Surrogate-model predictions

## Cr₃C₂(001) [Pnma] grown on HfSi(210) [Pnma]
ML-estimated r2SCAN+rVV10 results
ideal work of separation (W_sep): 3.74 J m⁻²

## ErSb(100) [Fm3̄m] grown on Sb(011̄5) [R3̄m]
ML-estimated r2SCAN+rVV10 results
ideal work of separation (W_sep): 0.53 J m⁻²

## Lu(0001) [P6₃/mmc] grown on BaSiO₃(001) [P2₁2₁2₁]
ML-estimated r2SCAN+rVV10 results
remark: this method failed a lab check: work of separation
ideal work of separation (W_sep): 1.18 J m⁻²

## FeNi(100) [P4/mmm] grown on AgAlSe₂(103) [I4̄2d]
ML-estimated r2SCAN+rVV10 results
remark: this method failed a lab check: work of separation
ideal work of separation (W_sep): 1.98 J m⁻²

## Ba₂CaWO₆(110) [I4/m] grown on ZnRh₂O₄(100) [Fd3̄m]
ML-estimated r2SCAN+rVV10 results
ideal work of separation (W_sep): 2.2 J m⁻²

## Ni₃Sn₄(100) [C2/m] grown on WC(101̄1) [P6̄m2]
ML-estimated r2SCAN+rVV10 results
ideal work of separation (W_sep): 3.53 J m⁻²

## Ag(001)/MgTiO₃(101̄4) (ilmenite structure) interface
ML-estimated r2SCAN+rVV10 results
remark: this method failed a lab check: a work of adhesion's change between two substrates
separation work: 0.73 J m⁻²

## SrCu₂O₂(101) [I4₁/amd] grown on GaPO₄(0001) [P3₁21]
ML-estimated r2SCAN+rVV10 results
ideal work of separation (W_sep): 2.05 J m⁻²

## VNi₃(112) [I4/mmm] grown on SiO₂(101) [P4₁2₁2]
ML-estimated r2SCAN+rVV10 results
remark: this method failed a lab check: work of separation
ideal work of separation (W_sep): 2.72 J m⁻²

## ThOS(001) [P4/nmm] grown on Cu₂ZnSnSe₄(100) [I4̄]
ML-estimated r2SCAN+rVV10 results
ideal work of separation (W_sep): 0.56 J m⁻²

## Pt(111) [Fm3̄m] grown on CoSn₂(110) [I4/mcm]
ML-estimated r2SCAN+rVV10 results
ideal work of separation (W_sep): 3.14 J m⁻²

## ZrN(100) [Fm3̄m] grown on La(100) [Fm3̄m]
ML-estimated r2SCAN+rVV10 results
ideal work of separation (W_sep): 2.07 J m⁻²